Machine-learning estimates, not calculations

Crystal  Symmetry  Case  Theory  Result
alpha-quartz germania  -  Ca–Zr complex (Ca_Ge–Zr_Ge)  ML-predicted HSE  pair binding energy (Ca_Ge[+] + Zr_Ge[0] → (Ca_Ge-Zr_Ge)[+], isolated defects minus complex) 0.82 eV
ferroelectric orthorhombic hafnia  -  La–W complex (La_Hf–W_Hf)  ML-HSE  pair binding energy (neutral pair from neutral constituents, isolated defects minus complex) 3.08 eV
gallium nitride  -  Li–N complex (Li_i–N_i)  surrogate HSE  pair binding energy (Li_i[+] + N_i[+] → (Li_i-N_i)[2+], isolated defects minus complex) -0.36 eV
gallium arsenide  -  Re–Te complex (Re_Ga–Te_As)  ML-predicted HSE  pair binding energy (neutral pair from neutral constituents, isolated defects minus complex) 0.73 eV
rhombohedral LAO  No. 167  Sc–Fe complex (Sc_Al–Fe_i)  ML-estimated HSE  pair binding energy (Sc_Al[0] + Fe_i[+] → (Sc_Al-Fe_i)[+], isolated defects minus complex) 0.21 eV
diamond cubic Si  Fd-3m  interstitial Co next to interstitial N  estimated HSE  pair binding energy (Co_i[+] + N_i[0] → (Co_i-N_i)[+], isolated defects minus complex) 0.89 eV
germanium  -  Cu–H complex (Cu_i–H_i)  estimated HSE  pair binding energy (neutral pair from neutral constituents, isolated defects minus complex) 1.52 eV
CuAu-I ordered InGaAs2  P-4m2  La on In's site next to Zn on Ga's site, an ordered alloy  ML-estimated HSE  pair binding energy (La_In[0] + Zn_Ga[-] + h⁺ → (La_In-Zn_Ga)[0], isolated defects minus complex) 0.06 eV
4H-silicon carbide  -  F–S complex (F_C–S_C)  estimated HSE  pair binding energy (F_C[0] + S_C[0] → (F_C-S_C)[0], isolated defects minus complex) 1.71 eV
theta-aluminum oxide  -  F–Co complex (F_O–Co_i)  surrogate HSE  pair binding energy (E_F = E_v + E_g/2, isolated defects minus complex) -0.5 eV
disilicon dinitride oxide  No. 36  C–Cl complex (C_O–Cl_i)  surrogate HSE  pair binding energy (neutral pair from neutral constituents, isolated defects minus complex) 2.25 eV
bixbyite indium(III) oxide  No. 206  P–Mn complex (P_In–Mn_i)  estimated HSE  pair binding energy (Fermi level at the host's own trapped hole's level, isolated defects minus complex) -1.4 eV
wurtzite beryllium oxide  No. 186  Zr–Na complex (Zr_Be–Na_i)  ML-HSE  pair binding energy (n-type limit, E_F = E_c, isolated defects minus complex) 1.79 eV
monoclinic zirconium dioxide  No. 14  Cl–Hf complex (Cl_O–Hf_Zr)  estimated HSE  pair binding energy (E_F = E_v + E_g/2, isolated defects minus complex) 0 eV
zinc blende SiGe  -  P–Na complex (P_Si–Na_i), ordered alloy phase  surrogate HSE  pair binding energy (P_Si[+] + Na_i[+] → (P_Si-Na_i)[2+], isolated defects minus complex) -0.38 eV
aluminum nitride  -  Mg–C complex (Mg_Al–C_i)  surrogate HSE  pair binding energy (Mg_Al[-] + C_i[0] → (Mg_Al-C_i)[-], isolated defects minus complex) 0.49 eV
2H-tungsten diselenide  No. 194  complex of Ta substituting for W and a vanadium interstitial defect  ML-predicted HSE  pair binding energy (n-type limit, E_F = E_c, isolated defects minus complex) 0.37 eV
cubic BAs  F-43m  Ag on B's site next to interstitial Na  ML-estimated HSE  pair binding energy (Ag_B[0] + Na_i[+] → (Ag_B-Na_i)[+], isolated defects minus complex) 0.62 eV
zircon-type hafnium silicate  -  Ga–P complex (Ga_Hf–P_O)  estimated HSE  pair binding energy (neutral pair from neutral constituents, isolated defects minus complex) 3.67 eV
IGZO  No. 10  P–Ta complex (P_In–Ta_In), ordered alloy phase  surrogate HSE  pair binding energy (neutral pair from neutral constituents, isolated defects minus complex) 0.48 eV
beta-Si3N4  P63/m  Ca on Si's site next to Si on N's site  ML-predicted HSE  pair binding energy (Ca_Si[+] + Si_N[2+] → (Ca_Si-Si_N)[3+], isolated defects minus complex) 6.42 eV
Cu2O  Pn-3m  Be on Cu's site next to P on Cu's site  surrogate HSE  pair binding energy (Be_Cu[+] + P_Cu[0] → (Be_Cu-P_Cu)[+], isolated defects minus complex) 0.5 eV
zinc blende boron nitride  -  Li–Se complex (Li_B–Se_N)  surrogate HSE  pair binding energy (neutral pair from neutral constituents, isolated defects minus complex) 6.69 eV
zircon-type ZrSiO4  -  Hf–Mg complex (Hf_Si–Mg_Zr)  surrogate HSE  pair binding energy (Hf_Si[0] + Mg_Zr[-] → (Hf_Si-Mg_Zr)[-], isolated defects minus complex) 0.39 eV